Surrogate-model predictions

According to estimated HSE06, C at the O position complexed with Ge at the Si position in tetragonal HfSiO4 (No. 141) has a binding energy for C_O^{+4} + Ge_Si^{0} -> (C_O-Ge_Si)^{+4} (positive if bound) of 1.69 eV. According to estimated HSE06, C at an interstitial site complexed with vanadium at an interstitial site in diamond cubic Si (No. 227) has a binding energy for Fermi energy at the conduction band edge (positive if bound) of 2.24 eV. At the ML-HSE06 level, C on B's site next to Li on B's site in BN (F-43m) shows a binding energy for C_B^{+1} + Li_B^{-1} -> (C_B-Li_B)^{0} (positive if bound) of 1.39 eV. At the estimated HSE06 level, Zr on Al's site next to interstitial O in wurtzite AlN (P63mc) shows a binding energy for neutral pair from neutral constituents (positive if bound) of 2.38 eV. At the ML-predicted HSE06 level, S at the Si position complexed with Sb at the Si position in 4H-SiC shows a binding energy for S_Si^{+1} + Sb_Si^{+1} -> (S_Si-Sb_Si)^{+2} (positive if bound) of -0.29 eV. At the ML-predicted HSE06 level, an O vacancy complexed with Ni at an interstitial site in alpha-Al2O3 (No. 167) shows a binding energy for V_O^{-1} + Ni_i^{-1} -> (V_O-Ni_i)^{-2} (positive if bound) of 2.67 eV. According to ML-estimated HSE06, Y at the Zn position complexed with H at an interstitial site in zincite (ZnO) has a binding energy for neutral pair from neutral constituents (positive if bound) of -0.24 eV. At the surrogate HSE06 level, P on Si's site next to Pd on Si's site in zinc-blende SiGe (F-43m) (an ordered alloy) shows a binding energy for P_Si^{+1} + Pd_Si^{-2} -> (P_Si-Pd_Si)^{-1} (positive if bound) of 0.6 eV. At the ML-estimated HSE06 level, Ga on Cu's site next to Ti on Cu's site in Cu2O (Pn-3m) shows a binding energy for Ga_Cu^{0} + Ti_Cu^{+1} -> (Ga_Cu-Ti_Cu)^{+1} (positive if bound) of 0.15 eV. At the ML-HSE06 level, C at the La position complexed with an O vacancy in hexagonal La2O3 (No. 164) shows a binding energy for C_La^{-3} + V_O^{0} -> (C_La-V_O)^{-3} (positive if bound) of 1.81 eV. At the estimated HSE06 level, Cl at an interstitial site complexed with Li at an interstitial site in hexagonal GaN shows a binding energy for Cl_i^{+1} + Li_i^{+1} -> (Cl_i-Li_i)^{+2} (positive if bound) of -0.06 eV. According to ML-HSE06, a substitutional Mg atom complexed with Mn at an interstitial site in cubic diamond (C) has a binding energy for Mg_C^{0} + Mn_i^{+1} -> (Mg_C-Mn_i)^{+1} (positive if bound) of 4.95 eV.